Al6Pt2Rh7Au2 (100) surface (P2); ML-DFT-r2SCAN; surface energy: 1.6 J/m2
silicon aluminum oxynitride glass (Al/(Si+Al) = 0.14, N/(N+O) = 0.07); an ML model of a learned potential; density: 2.3 g/cm³
ScW2Ge (Cmcm), (130) surface; ML-DFT-r2SCAN; work function: 4.2 eV
NaIr3GaAl2 (112) surface (P4/nmm); ML-DFT-r2SCAN; work function: 4.2 eV